Machine-learning estimates, not calculations

Crystal & Theory & Remark & Work of separation [J/m2] \\
\hline
film of NdGa2(0001) (P6/mmm) on RuAl(110) (Pm-3m) & estimated r2SCAN+rVV10 & - & 3.49 \\
film of Ba3In2O6(001) (I4/mmm) on Ag2O(100) (Pn-3m) & estimated r2SCAN+rVV10 & - & 1.23 \\
film of NbAs2(001) (C2/m) on ThO2(110) (Fm-3m) & estimated r2SCAN+rVV10 & this method failed a lab check: work of separation & 1.47 \\
film of Ti3Al(10-10) (P63/mmc) on TiSi2(010) (Cmcm) & estimated r2SCAN+rVV10 & - & 4.05 \\
film of Sn(100) (I41/amd) on BaSnO3(110) (Pm-3m) & estimated r2SCAN+rVV10 & this method failed a lab check: work of separation & 1.18 \\
film of Ta(110) (Im-3m) on BAsO4(100) (I-4) & estimated r2SCAN+rVV10 & this method failed a lab check: work of separation & 3.88 \\
Au(001) coating on RhSi(001) & estimated r2SCAN+rVV10 & this method has passed no lab check, and failed one on pairs that react & 2.39 \\
film of ZrSi2(010) (Cmcm) on Ta5N6(10-10) (P63/mcm) & estimated r2SCAN+rVV10 & - & 4.6 \\
film of Cr2AlC(0001) (P63/mmc) on FePt(101) (P4/mmm) & estimated r2SCAN+rVV10 & - & 5.15 \\
film of IrO2(100) (P42/mnm) on K3AuO(110) (Pm-3m) & estimated r2SCAN+rVV10 & this method failed a lab check: work of separation & 1.3 \\
film of Au(111) (Fm-3m) on Pd3Te2(110) (Cmcm) & estimated r2SCAN+rVV10 & - & 1.81 \\
film of Ti2GaN(0001) (P63/mmc) on CdAs2(100) (I4122) & estimated r2SCAN+rVV10 & this method failed a lab check: work of separation & 3.25 \\
Pmmn Ag3Sn(100) on R-3m Ba3Nb2O8(0001) & estimated r2SCAN+rVV10 & this method failed a lab check: work of separation & 0.49 \\
film of In(001) (I4/mmm) on SiC(110) (F-43m) & estimated r2SCAN+rVV10 & this method failed a lab check: work of separation & 1.89 \\
film of Pb(100) (Fm-3m) on MoC(11-20) (P-6m2) & estimated r2SCAN+rVV10 & - & 1.9 \\
film of Pt(111) (Fm-3m) on Ba3P2O8(0001) (R-3m) & estimated r2SCAN+rVV10 & this method failed a lab check: work of separation & 0.58 \\
film of Al(111) (Fm-3m) on Cu2ZnGeSe4(103) (I-42m) & estimated r2SCAN+rVV10 & this method failed a lab check: work of separation & 0.92 \\
film of Be(0001) (P63/mmc) on LaRh(001) (Cmcm) & estimated r2SCAN+rVV10 & - & 2.59 \\
film of TaB(001) (Cmcm) on GdVO4(100) (I41/amd) & estimated r2SCAN+rVV10 & this method failed a lab check: work of separation & 1.83 \\
film of Th(100) (Fm-3m) on Mo2C(101) (Pbcn) & estimated r2SCAN+rVV10 & - & 3.76 \\
Pm-3m NdZn(110) on I4/m Ba2CaWO6(112) & estimated r2SCAN+rVV10 & this method failed a lab check: work of separation & 1.5 \\
film of PbTi3O7(100) (P21/m) on GdAlO3(001) (Pnma) & estimated r2SCAN+rVV10 & - & 1.78 \\
film of La(0001) (P63/mmc) on Ti2Se(010) (Pnnm) & estimated r2SCAN+rVV10 & - & 2.17 \\
Pm-3m ScPd3(111) on P63/mmc V2AlC(0001) & estimated r2SCAN+rVV10 & - & 4.57 \\